Neural-network predictions for materials that may not exist

According to ML-DFT (r2SCAN), the Zn-Pt-Sn compound ZnPtSn2 in R3m has an estimated band-gap energy of 0.00 eV.
At the ML-DFT (r2SCAN) level, La9In5S21 in R3 shows a static relative permittivity of 20.5.
At the ML-DFT (r2SCAN) level, the (101) facet of chromium boride (Cr3B) in I-42m shows a WF of 4.19 eV.
At the ML-r2SCAN+rVV10 level, RbCdGeP2 in P-1 shows an isotopically pure average lattice thermal conductivity at 300 K (r2SCAN, BTE) of 1.75 W m-1 K-1.
According to ML-r2SCAN+rVV10, Ca(111) deposited on Zr-terminated Zr2SnC(0001) (remark: this method failed a lab check) has an interfacial work of separation of 2.12 J/m².
At the ML-r2SCAN, from the Fermi surface level, the Y-Ag-Zn compound YAg3Zn in P2_1/m shows an average plasma frequency of 4.26 eV.
According to ML-r2SCAN+rVV10 with HSE06 band edges, interstitial O in Cu2InAlTe4 in I-42m (in the growth that favours it most) (remark: further charges may be stable) has a midgap formation energy of 3.10 eV.
At the ML-DFT (r2SCAN) level, CdZnTe2(110) covered by Y3Au2 shows an interface energy of -0.88 J/m².
According to ML-DFT (r2SCAN), the (100) facet of Ba2C5O9 in P4/mmm has a surface formation energy of 0.32 J/m².
According to ML-r2SCAN+rVV10, the Ta(111)–1L-WS2 interface has an energy per unit area to separate the interface into unrelaxed slabs of 1.60 J/m².
At the ML-r2SCAN+rVV10 level, Co2MnSi(110) [Fm-3m]/BaSi2O5(100) [Pnma], coincidence cell 2 (remark: this method failed a lab check) shows an interfacial work of separation of 0.39 J/m².
At the ML-r2SCAN+rVV10 level, the Ag(111)–1L-GaTe interface shows an energy per unit area to separate the interface into unrelaxed slabs of 0.62 J/m².